# Surrogate-model predictions for materials that may not exist

magnesium carbonate (space group P2_1/c), neutral oxygen monovacancy (V_O), O-rich / ML-DFT-r2SCAN / formation energy before relaxation: 5.9 eV
cerium iridium selenide (Ce3Ir4Se) (space group I4/mcm) / ML-DFT-r2SCAN / saturation magnetic polarisation J_s: 0.076 T